Within ML-DFT (r2SCAN), URhGe2 in Immm, orthorhombic is found to have a plasma energy ħω_p of 1.87 eV.